Estimates for ideal, clean interfaces

Compound	Functional	Remark	W_sep [J m-2]
Pa-3 PdAs2(111) on I4/mmm Th2N2Te(102)	ML-r2SCAN+rVV10	this method failed a lab check: work of separation	1.26
I4/mmm TiGa3 (001) on Fd-3m ZnGa2O4 (100)	ML-r2SCAN+rVV10	this method failed a lab check: work of separation	2.22
Pm-3m ScRh3 (110) on P4_132 Mo3Al2C (110)	ML-r2SCAN+rVV10	-	4.99
Pnma Co2Si (100) on Cmcm TaB (010)	ML-r2SCAN+rVV10	-	6.43
Cmcm InI (010) on R-3c AlF3 (10-14)	ML-r2SCAN+rVV10	-	0.25
P-3m1 CaZn2As2(10-11) on Pmn21 Cu2MgSiSe4(010)	ML-r2SCAN+rVV10	-	0.47
Pnma PtSi (100) on P-3m1 Mg3Nb6O11 (0001)	ML-r2SCAN+rVV10	this method failed a lab check: work of separation	1.84
Pm-3m FeCo (110) on Fm-3m Na2O (110)	ML-r2SCAN+rVV10	this method failed a lab check: work of separation	1.37
P-6m2 TaN(11-20) on C2/c Ta6S(001)	ML-r2SCAN+rVV10	-	4.7
P4_132 Nb3Al2C (100) on P6/mmm NdGa2 (0001)	ML-r2SCAN+rVV10	-	3.18
Pnma Ca2Sn (100) on Fm-3m HoN (100)	ML-r2SCAN+rVV10	-	0.95
I4_1/amd Sn (101) on Fm-3m YH2 (110)	ML-r2SCAN+rVV10	-	1.54
Pm-3m TiTc (110) on Fm-3m BaF2 (111)	ML-r2SCAN+rVV10	this method failed a lab check: work of separation	0.65
tungsten carbide-structured MoC (10−11) with a RuAl (110) overlayer	ML-r2SCAN+rVV10	this method has passed no lab check, and failed one on pairs that react	3.95
Pnma NiSi (011) on Pnma TiSi (210)	ML-r2SCAN+rVV10	-	2.91
Pnma SrY2O4(001) on Fd-3m Ge(111)	ML-r2SCAN+rVV10	-	1.37
Cmcm NaAlF4 (010) on I4/mmm KrF2 (112)	ML-r2SCAN+rVV10	-	0.2
F-43m GaAs (111)A on P-3m1 SnSe2 (0001)	ML-r2SCAN+rVV10	-	0.47
Pmmn RuB2 (110) on F-43m BP (110)	ML-r2SCAN+rVV10	this method failed a lab check: work of separation	2.69
Pm-3m ZrIr3(111) on Pm-3m MgAu(111)	ML-r2SCAN+rVV10	-	2.77
R-3m RbNdS2 (0001) on R-3m SnSb2Te4 (0001)	ML-r2SCAN+rVV10	-	0.31
P63/mmc Dy(0001) on I4/mcm CuAl2(101)	ML-r2SCAN+rVV10	-	2.73
P-31m SrSb2O6 (10-11) on P2_1/m HfSe3 (10-1)	ML-r2SCAN+rVV10	-	0.55
P6_3/mmc BaAgSb (0001) on P6_3/mmc BN (0001)	ML-r2SCAN+rVV10	-	0.27